# Predictions of a model fitted to DFT for real and hypothetical materials (not first-principles results)

When the (1 1 0) facet of cubic Co21Ga2B6 (Fm-3m) is calculated with ML-r2SCAN meta-GGA, the surface energy is 2.5 J/m2. We ran ML-r²SCAN+rVV10 on the (0 0 1) facet of orthorhombic Bi3SbSe3 (Pmmm) and found that its surface energy is 0.2 J/m2. We ran ML-r2SCAN meta-GGA on the (1 0 1) facet of triclinic Ag2HgSnTeS3 (P1) and found that its surface energy is 0.3 J/m2. We ran ML-r2SCAN meta-GGA on the (1 0 -2) facet of monoclinic Ni5Co3 (P21/m) and found that its surface energy is 2.3 J/m2.